Rough figures, taken from calculations and perturbed at random.

Approximate DFT (r2SCAN) puts the activation energy of diffusion for gold-vacancy-assisted migration of gold-site copper in fcc Au (Fm-3m) at 1.0 eV.
Approximate DFT (r2SCAN) predicts the activation energy of diffusion for niobium-vacancy-assisted migration of niobium-site manganese in bcc Nb (Im-3m) to be about 3.20 eV.
The activation energy of diffusion obtained with approximate DFT (r2SCAN) for molybdenum-vacancy-assisted migration of molybdenum-site silver in bcc Mo (Im-3m) is about 3.98 eV.
Evaluating the activation energy of diffusion for ruthenium-vacancy-assisted migration of ruthenium-site copper in hcp Ru (P6$_{3}$/mmc) with approximate DFT (r2SCAN) gives about 4.57 eV.
